Within ML-r2SCAN with HSE06 band edges, fluorine substituting for oxygen (F_O) in tungstia (WO₃) in P1̄, no. 2 (in the growth that favours it most) (remark: further charges may be stable) is found to have a formation energy with Fermi level in mid gap of -1.41 eV.
Within an ML model of the study of a defect (r2SCAN+rVV10, against HSE06's band edges, with one trapped carrier's self-interaction removed), silver substituting for cadmium (Ag_Cd) in ordered Mg₀.₇₅Cd₀.₂₅Se in P4̄3m, no. 215 (remark: further charges may be stable) is found to have a defect's formation energy in mid-gap, under the growth that favours it of 0.59 eV.
Vanadium substituting for scandium in scandium oxide chloride (ScOCl) in Pmmn, no. 59 (in the growth that favours it most) was studied in ML-r2SCAN+rVV10 with HSE06 band edges (remark: further charges may be stable), where its formation energy with Fermi level in mid gap equals 0.47 eV.
Aluminum substituting for tin (Al_Sn) in ordered CdSn₀.₅Si₀.₅P₂ in I4̄, no. 82 was studied in an ML model of the study of a defect (r2SCAN, against HSE06's band edges) (remark: further charges may be stable), where its defect's formation energy in mid-gap, under the growth that favours it equals 0.10 eV.
Selenium substituting for arsenic (Se_As) in silicon monoarsenide (SiAs) in Fd3̄m, no. 227 (in the growth that favours it most) was studied in ML-r2SCAN+rVV10 with HSE06 band edges (remark: further charges may be stable), where its formation energy with Fermi level in mid gap equals 0.97 eV.
Nitrogen substituting for sulfur (N_S) in ZnCu₂SiTeS₃ in Cm, no. 8 (in the growth that favours it most) was studied in ML-r2SCAN with HSE06 band edges (remark: further charges may be stable), where its formation energy with Fermi level in mid gap equals 2.24 eV.
Within ML-r2SCAN with HSE06 band edges, magnesium substituting for vanadium (Mg_V) in wakefieldite (yttrium vanadate) (in the growth that favours it most) (remark: further charges may be stable) is found to have a formation energy with Fermi level in mid gap of 4.27 eV.
Sn on B's site in NaPbB5O9 in P21/c (in the growth that favours it most) was studied in ML-r2SCAN with HSE06 band edges (remark: further charges may be stable), where its formation energy with Fermi level in mid gap equals 1.87 eV.
N on S's site in MgS in P42/mmc (in the growth that favours it most) was studied in ML-r2SCAN with HSE06 band edges (remark: further charges may be stable), where its formation energy with Fermi level in mid gap equals 1.78 eV.
Nickel substituting for magnesium (Ni_Mg) in MgCaSe₂ in P4̄, no. 81 was studied in an ML model of the study of a defect (r2SCAN+rVV10, against HSE06's band edges) (remark: further charges may be stable), where its defect's formation energy in mid-gap, under the growth that favours it equals 0.87 eV.
Niobium substituting for titanium (Nb_Ti) in SnTiO₃ in P2₁/m, no. 11 (in the growth that favours it most) was studied in ML-r2SCAN+rVV10 with HSE06 band edges (remark: further charges may be stable), where its formation energy with Fermi level in mid gap equals 0.91 eV.
In vacancy in AgMg2InS4 in I-42m (in the growth that favours it most) was studied in ML-r2SCAN with HSE06 band edges (remark: further charges may be stable), where its formation energy with Fermi level in mid gap equals 3.15 eV.
Antisite calcium on the zinc sublattice (Ca_Zn) in ZnCaAsF in P4/nmm, no. 129 (in the growth that favours it most) was studied in ML-r2SCAN with HSE06 band edges (remark: further charges may be stable), where its formation energy with Fermi level in mid gap equals 1.91 eV.
Within ML-r2SCAN with HSE06 band edges, magnesium substituting for indium (Mg_In) in indium pyrosilicate (In₂Si₂O₇) in C2/m, no. 12 (in the growth that favours it most) (remark: further charges may be stable) is found to have a formation energy with Fermi level in mid gap of 0.86 eV.
Within an ML model of the study of a defect (r2SCAN, against HSE06's band edges), chromium substituting for silicon (Cr_Si) in ordered Mg₀.₅Zn₀.₅SiAs₂ in I4̄, no. 82 (remark: further charges may be stable) is found to have a defect's formation energy in mid-gap, under the growth that favours it of 1.30 eV.
Nitrogen substituting for oxygen (N_O) in WLa₆O₁₂ in R3̄, no. 148 (in the growth that favours it most) was studied in ML-r2SCAN with HSE06 band edges (remark: further charges may be stable), where its formation energy with Fermi level in mid gap equals 1.52 eV.
Within ML-r2SCAN with HSE06 band edges, Zr on La's site in LaGdO2Br2 in P4mm (in the growth that favours it most) (remark: further charges may be stable) is found to have a formation energy with Fermi level in mid gap of -0.11 eV.
Boron substituting for carbon (B_C) in tetraaluminium tricarbide (Al₄C₃) in R3̄m, no. 166 was studied in an ML model of the study of a defect (r2SCAN+rVV10, against HSE06's band edges) (remark: further charges may be stable), where its defect's formation energy in mid-gap, under the growth that favours it equals 0.21 eV.
Within ML-r2SCAN with HSE06 band edges, the nickel vacancy (V_Ni) in W₂Zn₂SrNi₃O₁₂ in R3m, no. 160 (in the growth that favours it most) (remark: further charges may be stable) is found to have a formation energy with Fermi level in mid gap of 1.45 eV.
A hydrogen interstitial defect (Hᵢ) in Lu₂O₄ in C2/m, no. 12 was studied in an ML model of the study of a defect (r2SCAN, against HSE06's band edges) (remark: further charges may be stable), where its defect's formation energy in mid-gap, under the growth that favours it equals 0.97 eV.
Dysprosium substituting for bismuth (Dy_Bi) in alpha-bismuth orthoniobate was studied in an ML model of the study of a defect (r2SCAN, against HSE06's band edges) (remark: further charges may be stable), where its defect's formation energy in mid-gap, under the growth that favours it equals 0.59 eV.
Arsenic substituting for tellurium (As_Te) in BaTeS₃ in Pnma, no. 62 (in the growth that favours it most) was studied in ML-r2SCAN+rVV10 with HSE06 band edges (remark: further charges may be stable), where its formation energy with Fermi level in mid gap equals 0.40 eV.
Zirconium substituting for cadmium (Zr_Cd) in GaCdSbS in R3m, no. 160 (in the growth that favours it most) was studied in ML-r2SCAN+rVV10 with HSE06 band edges (remark: further charges may be stable), where its formation energy with Fermi level in mid gap equals 2.32 eV.
Within ML-r2SCAN with HSE06 band edges, silicon substituting for manganese (Si_Mn) in spinel Sc₂MnSe₄ (in the growth that favours it most) (remark: further charges may be stable) is found to have a formation energy with Fermi level in mid gap of 1.28 eV.
Within an ML model of the study of a defect (r2SCAN, against HSE06's band edges), a hydrogen interstitial defect (Hᵢ) in iridium diarsenide (IrAs₂) in P2₁/c, no. 14 (remark: further charges may be stable) is found to have a defect's formation energy in mid-gap, under the growth that favours it of 1.66 eV.
Na on Al's site in Na2Al2Se3S in C2 (in the growth that favours it most) was studied in ML-r2SCAN with HSE06 band edges (remark: further charges may be stable), where its formation energy with Fermi level in mid gap equals 1.60 eV.
Within an ML model of the study of a defect (r2SCAN, against HSE06's band edges), vanadium substituting for zirconium in Zr₂ON₂ in C2/m, no. 12 (remark: further charges may be stable) is found to have a defect's formation energy in mid-gap, under the growth that favours it of 1.50 eV.
Se vacancy in Tm4Se3S3 in I213 (in the growth that favours it most) was studied in ML-r2SCAN+rVV10 with HSE06 band edges (remark: further charges may be stable), where its formation energy with Fermi level in mid gap equals 0.96 eV.
Within ML-r2SCAN+rVV10 with HSE06 band edges, the calcium vacancy (V_Ca) in Mg₃Ca₂Se₅ in P3̄m1, no. 164 (in the growth that favours it most) (remark: further charges may be stable) is found to have a formation energy with Fermi level in mid gap of -0.15 eV.
Within ML-r2SCAN with HSE06 band edges, a phosphorus interstitial (Pᵢ) in ScGa₇P₈ in Cm, no. 8 (in the growth that favours it most) (remark: further charges may be stable) is found to have a formation energy with Fermi level in mid gap of 2.63 eV.
Within ML-r2SCAN+rVV10 with HSE06 band edges, nitrogen substituting for selenium (N_Se) in molybdenum sulfoselenide (MoSeS) in P3̄m1, no. 164 (in the growth that favours it most) (remark: further charges may be stable) is found to have a formation energy with Fermi level in mid gap of 1.02 eV.
Nickel substituting for zinc (Ni_Zn) in Zn₃SeS₂ in Cc, no. 9 (in the growth that favours it most) was studied in ML-r2SCAN with HSE06 band edges (remark: further charges may be stable), where its formation energy with Fermi level in mid gap equals 0.44 eV.